Surrogate-model predictions

Hf(0001) on Al2SiO5(001) (andalusite structure) by ML-predicted r2SCAN+rVV10 (remark: this method failed a lab check: a work of adhesion's change between two substrates) -> work of separation (WoS) 2.04 J m-2
trigonal Pr2O2Se(0001)/hexagonal InN(0001)A by ML-predicted r2SCAN+rVV10 -> work of interfacial separation 1.94 J m-2